Calculated results with some random noise added

{"formula": "ferroelectric orthorhombic HfO2", "case": "N_O", "xc": "approximate HSE06 hybrid DFT", "acceptor level (−1/0) above E_v [eV]": 1.27}
{"formula": "4H-SiC", "sg": "P63mc", "case": "As on Si's site next to Ga on Si's site", "xc": "approximate HSE06 hybrid DFT", "pair binding energy (isolated defects minus complex) for Fermi energy at mid-gap [eV]": 0.29}
{"formula": "wurtzite AlN", "sg": "P63mc", "case": "nearest-neighbor Ge_Al–H_i pair", "xc": "approximate HSE06 hybrid DFT", "pair binding energy (isolated defects minus complex) for neutral defects [eV]": 3.21}
{"formula": "m-ZrO2", "case": "nearest-neighbor F_O–Y_Zr pair", "xc": "approximate HSE06 hybrid DFT", "pair binding energy (isolated defects minus complex) for (F_O-Y_Zr)^{0} from F_O^{+1} + Y_Zr^{-1} [eV]": 0.73}